Machine-learning estimates, not calculations

surrogate r2SCAN+rVV10 run on cubic HfC(100) on an orthorhombic GaO2H(100) substrate (remark: this method failed a lab check: work of separation) finished: work of separation per unit area = 0.7 J m-2
surrogate r2SCAN+rVV10 run on tetragonal NbGa3(001) on a monoclinic BiO2(100) substrate (remark: this method failed a lab check: work of separation) finished: work of separation per unit area = 2.62 J m-2
surrogate r2SCAN+rVV10 run on orthorhombic TiSi(210) on a rhombohedral Ga3PO7(11-20) substrate (remark: this method failed a lab check: work of separation) finished: work of separation per unit area = 2.19 J m-2
surrogate r2SCAN+rVV10 run on hexagonal Zr(0001) on a cubic Nb3Ge(110) substrate finished: work of separation per unit area = 3.88 J m-2
surrogate r2SCAN+rVV10 run on P63/mmc Co(0001) on Fm-3m SnF3(110) (remark: this method failed a lab check: work of separation) finished: work of separation per unit area = 1.03 J m-2
surrogate r2SCAN+rVV10 run on Pm-3m TaIr3(111) on Pm-3m TmIn3(111) finished: work of separation per unit area = 3.42 J m-2
surrogate r2SCAN+rVV10 run on hexagonal HfB2(11-20) on a monoclinic AlGa3N4(010) [wurtzite (11-20)] substrate (remark: this method failed a lab check: work of separation) finished: work of separation per unit area = 2.79 J m-2
surrogate r2SCAN+rVV10 run on cubic Pd3Sn(110) on a trigonal CaMg2As2(10-11) substrate (remark: this method failed a lab check: work of separation) finished: work of separation per unit area = 1.83 J m-2
surrogate r2SCAN+rVV10 run on cubic ZrMo2(100) on a cubic CsPbCl3(110) substrate (remark: this method failed a lab check: work of separation) finished: work of separation per unit area = 1.45 J m-2
surrogate r2SCAN+rVV10 run on tetragonal Nb5Te4(110) on a tetragonal RbN3(112) substrate (remark: this method failed a lab check: work of separation) finished: work of separation per unit area = 0.44 J m-2
surrogate r2SCAN+rVV10 run on P-31m Ta2N(0001) on P63/mmc AlTi4N3(0001) finished: work of separation per unit area = 6.74 J m-2
surrogate r2SCAN+rVV10 run on orthorhombic Pt2Ge3(100) on an InSe(0001) (P-6m2) substrate (remark: this method failed a lab check: work of separation) finished: work of separation per unit area = 0.78 J m-2
surrogate r2SCAN+rVV10 run on Pm-3m HfIr3(111) on R-3m Ti8C5(0001) finished: work of separation per unit area = 5.61 J m-2
surrogate r2SCAN+rVV10 run on I4/mcm CuAl2(101) on Cmcm LaRh(010) finished: work of separation per unit area = 2.27 J m-2
surrogate r2SCAN+rVV10 run on R-3c Ni3C(01-12) on P-31c Ti6O(10-10) finished: work of separation per unit area = 5.66 J m-2
surrogate r2SCAN+rVV10 run on rhombohedral Y2C(0001) on a cubic ScNiBi(110) substrate (remark: this method failed a lab check: work of separation) finished: work of separation per unit area = 2.25 J m-2
surrogate r2SCAN+rVV10 run on cubic AlSb(110) on a monoclinic Y2Si2O7(010) substrate finished: work of separation per unit area = 0.43 J m-2
surrogate r2SCAN+rVV10 run on cubic Rh(110) on a cubic ScRh3(110) substrate finished: work of separation per unit area = 5.61 J m-2
surrogate r2SCAN+rVV10 run on Mg(0001) on Ta-terminated Ta2N(10−11) (remark: this method has passed no lab check, and failed one on pairs that react) finished: interface separation energy = 2.84 J m-2
surrogate r2SCAN+rVV10 run on hexagonal RhTe(10-10) on a cubic V3Sb(110) substrate finished: work of separation per unit area = 3.87 J m-2
surrogate r2SCAN+rVV10 run on cubic PrB6(111) on a hexagonal WC(10-10) substrate finished: work of separation per unit area = 2.94 J m-2
surrogate r2SCAN+rVV10 run on tetragonal ZrS(001) on a cubic AcH2(111) substrate finished: work of separation per unit area = 1.05 J m-2
surrogate r2SCAN+rVV10 run on cubic VRh3(110) on a tetragonal Y2BiO2(001) substrate finished: work of separation per unit area = 3.04 J m-2
surrogate r2SCAN+rVV10 run on Ca(001) on B-terminated ScB2(11−21) (remark: this method has passed no lab check, and failed one on pairs that react) finished: interface separation energy = 2.56 J m-2